Estimates, from a fitted model

For V₂Sr₃Na₂BaO₁₀, the room-temperature ML-estimated fundamental gap is 3.77 eV.
For Cd0.45Hg0.55Te, the room-temperature ML-estimated fundamental gap is 0.22 eV.